MgNaK3Cl6 (R-3c, rhombohedral) by ML-HSE06 → electronic contribution to the dielectric constant 2.45
Ca6MgNb2 (Immm) by ML-r²SCAN → predicted band gap 0.00 eV
YSc3O6 (R-3, rhombohedral), (11-23) face by ML-r²SCAN → E_surf 1.34 J/m²
iodine in nickel at 800 K by ML-r²SCAN → ΔG_seg at grain boundaries -1.31 eV
amorphous Sb65Se23S12 by ML-r2SCAN+rVV10 (remark: a learned potential made the glass) → mass density ρm 5.52 g/cm^3
Bi2Te4O11 (C2/c) by ML-r²SCAN (remark: without LO-TO splitting) → top zone-centre optical mode 768 1/cm
amorphous Al38Si37Ba25 oxide by ML-r²SCAN (remark: a learned potential made the glass) → static dielectric constant ε0 8.3
C14H11NO4 (C2/c), Si on H's site, in the growth that favours it most by ML-r2SCAN with HSE06 band edges (remark: further charges may be stable) → energy of defect formation with the Fermi level at the gap centre 4.28 eV
Ba2GeTe2S2 (P21/m, monoclinic) by ML-r2SCAN and r2SCAN+rVV10 → static dielectric constant 12.0
Pd (Fm-3m), dilute Fe solute by ML-r²SCAN → impurity solution energy relative to its pure element -0.81 eV
CaCu2(SeO4)2 (P-3) by ML-r²SCAN → electron effective mass m* 0.63 m_0
amorphous Zr58Y22Ti20 oxide by ML-r2SCAN with HSE06's shift (remark: a learned potential made the glass; this method failed a lab check) → predicted optical band gap Eg from the Tauc plot 4.48 eV
Ni3Cs2S4 (P63/mmc, hexagonal), F dopant on a S site, in the growth that favours it most by ML-r2SCAN+rVV10 with HSE06 band edges (remark: further charges may be stable) → energy of defect formation with the Fermi level at the gap centre 1.85 eV
(Al2O3)0.626(P2O5)0.243(SiO2)0.131 glass by ML-r2SCAN+rVV10 (remark: a learned potential made the glass) → mass density ρm 2.79 g/cm^3
CuTe on an InP(110) substrate by ML-r²SCAN → interface energy per unit area 0.41 J/m²
Sc6Sb2SiSe3 (C2/m) by ML-r²SCAN → predicted band gap 0.00 eV